These calculated values have been blurred a little, so none is exact

At the approximate HSE06 level, the F_S substitutional defect adjacent to a single Re atom replacing Mo in molybdenite (MoS2) (space group P63/mmc) shows a transition level above valence band (0/-1) of 1.44 eV.
According to approximate HSE06, a complex of a Ge_Si substitution and substitutional germanium on the silicon sublattice in diamond cubic Si has a binding energy (positive if they attract) (Ge_Si(0) + Ge_Si(0) → Ge_Si–Ge_Si(0)) of 0.17 eV.
According to approximate HSE06, Al replacing a Si atom next to a H interstitial in hafnon, HfSiO4 has a neutral complex dissociation energy of 6.69 eV.
According to approximate HSE06, a Sn atom occupying a Si site in beta-Si3N4 (space group P63/m) has a ε(0/-2) − E_V of 4.38 eV.
According to approximate HSE06, a Nb_Zr substitution beside a Mg_Zr substitution in m-ZrO2 has a (-1/-2) level measured from the valence band maximum of 4.72 eV.
At the approximate HSE06 level, a complex of niobium in place of one tungsten atom and a missing tungsten atom in 2H-WSe2 (space group P63/mmc) shows a location of ε(0/-1) above the valence band edge of 0.24 eV.
According to approximate r2SCAN, Zr substituting Ta and migrating via a Ta vacancy in TaC (rock-salt) has an activation energy for migration (in all three dimensions) of 5.78 eV.
At the approximate HSE06 level, the Mo_In substitutional defect immediately neighbouring Hf substituting for In in bixbyite In2O3 shows an energy of the +3/+2 transition above the valence band top of 1.8 eV.
At the approximate r2SCAN level, Al(i)^+3 in Y2O3 (space group Ia-3) (bixbyite) shows a long-range migration barrier (in all three dimensions) of 1.82 eV.
According to approximate HSE06, the Be_Si substitutional defect with one Ga atom in place of a host Si atom as its nearest neighbour in 4H-SiC (space group P63mc) has a E_C − ε(-2/-3) of 0.52 eV.
According to approximate r2SCAN, vacancy-mediated Sc_Al (V_Al partner) with charge -3 in θ-Al2O3 has a long-range migration barrier (along [0 1 0]) of 2.02 eV.
At the approximate HSE06 level, a nearest-neighbor pair of a Si_C substitution and a N_C substitution in C (space group Fd-3m) shows a ε(0/-1) − E_V of 4.39 eV.